Note: every value here is a machine-learned estimate of the named method's result; none was calculated or measured. Some random noise has been added.

If you need the complex binding energy (neutral pair from neutral constituents, positive = bound) for the Liᵢ-Alᵢ complex in Si, ML-predicted DFT-HSE06 gives 0.5 eV.
Density functional theory with ML-predicted DFT-HSE06 puts the binding energy of the complex (neutral defects, positive means attraction) for a B–Au defect pair (Bᵢ–Auᵢ) in β-Si₃N₄ at 2.0 eV.
In ML-predicted r2SCAN+rVV10, the relaxed work of separation (impurity left on the energetically preferred surface) associated with Cr(110) on HfO2(101) (tetragonal zirconia type) with an amount of B equivalent to 0.50 ML trapped beneath the film (remark: this method failed a lab check: a work of adhesion's change between two substrates) is 1.5 J m⁻².
Applied to Os(0001)/C-ended tungsten carbide-type WC(0001) with an amount of Mg equivalent to 1/2 ML between film and substrate (remark: this method has passed no lab check, and failed one on pairs that react), ML-predicted r2SCAN+rVV10 gives the work of separation (relaxed, with the impurity staying on whichever surface gives the lower energy) as 2.4 J m⁻².
Within the ML-predicted DFT-r2SCAN approximation, the film-substrate work of separation (including relaxation, with the impurity remaining on the surface where it is more stable) for the Mo(110)-on-Sr-ended orthorhombic perovskite-type SrZrO3(101) interface carrying S at 1 monolayer coverage (remark: not checked against measurements) takes the value 0.3 J m⁻².
For Hf-ended orthorhombic perovskite-type SrHfO3(101) coated with CuPd(110), with a sheet density of 1.1e15 S atoms per cm² at the boundary (remark: this method failed a lab check: a work of adhesion's change between two substrates), we find the ML-predicted r2SCAN+rVV10 relaxed adhesion energy (work per area to split the interface, minimized over which surface keeps the impurity) to be about 0.5 J m⁻².
